Predictions of a model fitted to DFT for known or invented materials (not simulated directly)

- O6 Pa1 Rh1 Sr2 [No. 14]: ML-r²SCAN shifted to the HSE06 gap optical constant n at 589 nm 2.24
- As1 S3 Y4 [No. 139]: ML-r²SCAN+rVV10 (remark: probably metallic, and in good metals electrons carry most of the heat) κ_ph,min 0.88 W/(m·K)
- Cs2NbF6 [P-3m1]: ML-r²SCAN and HSE06 birefringence magnitude 0.017
- Cl1 P1 Sr2 [No. 166]: ML-r²SCAN+rVV10 density of states effective mass of holes 7.4 m₀